Crystal & Space group & Case & Theory & Remark & Result \\
\hline
Ag2TiTe3 & C2/m & As on Te's site, in the growth that favours it most & ML-r2SCAN+rVV10 with HSE06 band edges & further charges may be stable & formation energy with the Fermi level at midgap 0.4 eV \\
FeGe on top of H-terminated diamond(110) & - & - & ML-DFT (r2SCAN) & - & γ$_{int}$ 0.8 J m⁻² \\
ZrVSi on Si(110) & - & - & ML-r2SCAN with HSE06 band edges & this method failed a lab check & φ$_{Bn}$ 0.4 eV \\
Al$_3$Sc$_5$N & #193 & Al and Sc on each other's sites, charge: 0 & ML-DFT (r2SCAN) & - & close anti-site pair energy 1.8 eV \\
Ga$_2$SrSi$_2$As$_2$ & #166 & - & ML-hybrid DFT (HSE06) & - & estimated band gap 0.5 eV \\
Sn$_7$MnCa$_{16}$O$_{32}$ & #1 & - & ML-hybrid DFT (HSE06) & - & estimated band gap 3.8 eV \\
LuOF & P4/nmm & (001) surface, from the bulk band edges & ML-DFT (r2SCAN) & - & E$_{vac}$ − E$_{VBM}$ 7.8 eV \\
amorphous SiO$_2$/HfO$_2$ stack with an oxide layer whose cations are 75% lutetium and 25% aluminum & - & - & ML-DFT (r2SCAN) & a learned potential made the glass; this method failed a lab check; the HfO2 is largely crystalline & ΔV$_T$ -0.18 V \\